Estimates, from a fitted model

# ML-estimated electron effective mass [m₀]; ML-estimated modulus of compression [GPa]; ML-estimated band gap [eV]; ML-estimated Debye θ [K]; ML-estimated volume per atom [Å³/atom]
ZnTe0.8S0.2: 0.144, 58, 2.22, 236, 26
La3GaAs4: 0.273, 75, 0.41, 278, 26
lithium erbium antimonide Li3ErSb2: 0.383, 45.5, 0.53, 293, 21
Sr2GaAgGeS6: 0.395, 49.7, 2.88, 272, 23
MgHg4S5: 0.102, 57, 1.30, 175, 24
Ba3Sc6Mo2W4S24: 1.28, 63, 0.92, 291, 21
indium gallium cadmium sulfide InGaCd3S6: 0.196, 54, 2.61, 225, 24
cubic cadmium mercury telluride Cd0.11Hg0.89Te (F-43m): 0.0287, 43.0, 0.15, 138, 34
Cs3TiTl3O8: 0.438, 53, 2.39, 195, 19.1
magnesium tin selenide Mg0.74Sn0.26Se: 0.315, 55, 1.96, 296, 23
Cd1.15In1.564Al0.136Sn0.15O4: 0.228, 157, 3.16, 363, 13.1
Sn7Cl16: 1.07, 24.7, 3.94, 169, 27
Cd1.15Sc1.7Sn0.105Hf0.045O4: 0.467, 161, 4.51, 454, 12.8
orthorhombic BrO (Aea2): 1.24, 8.8, 3.36, 133, 22
BaLa8H4O15: 1.71, 92, 4.93, 334, 14.5
Sr0.93La0.07SnO3: 0.373, 163, 4.48, 502, 13.3
huntite-type HoFe3B4O12 (R32): 25.7, 177, 2.62, 557, 9.8
Pb0.92Ge0.08Se: 0.052, 51, 0.23, 169, 28
Eu2Si4MoO14: 23.5, 103, 3.22, 442, 13.1
Ba3ZnN2O: 0.55, 55, 1.37, 235, 22
K7AsO6: 0.59, 34.1, 3.20, 282, 19.5
AuSe13Tl3: 0.392, 21.9, 1.26, 143, 28
Cd2Si (Fm-3m): 0.162, 63, 0.53, 271, 22
Er3Sc4C2Cl13: 1.98, 32.0, 1.69, 243, 24